Q: What does ML-r2SCAN+U and PBEsol+U give for RbCuCoO2 (Fmmm)?
A: The ion-clamped dielectric constant is 4.81.

Task: estimate the ML-r2SCAN+rVV10 result for K (110) on V-terminated VB2 (0001) (remark: this method failed a lab check).
Answer: W_sep 1.17 J m-2

Q: What does ML-r2SCAN+rVV10 give for monoclinic Cu6Sn5 (100) grown on orthorhombic AgCuS (010) (remark: this method failed a lab check)?
A: The W_sep is 1.23 J m-2.

Task: estimate the ML-r2SCAN meta-GGA result for an In3Sn gate on a-HfSiO4 (remark: a learned potential made the glass).
Answer: unrelaxed work of separation 0.25 J m-2